Estimates, from a fitted model

# ML-estimated volume per atom [Å³]; ML-estimated bulk modulus B [gigapascals]; ML-estimated Debye temperature Θ_D [kelvin]; ML-estimated linear thermal expansion coefficient [10⁻⁶ K⁻¹]; ML-estimated highest optical phonon frequency [cm⁻¹]
NaLi4TbBr4O2 18.86 33.9 260 30.6 520
Co8Se 11.97 153 390 11.8 290
MnPbAu 21.6 67 150 17.5 160
Li3NdMg3P10O31 11.70 73 550 11.8 1200
RbBiC4N4Cl4 21.9 12.5 160 26.3 2000
As0.9CNb2Te0.1 14.32 210 490 8.0 610
Cs12SNC12Se3O3 29.0 16.7 140 25.7 2000
monoclinic TiH12Cl2O4F6 [P21/c, No. 14] 10.94 13.5 280 26.7 2900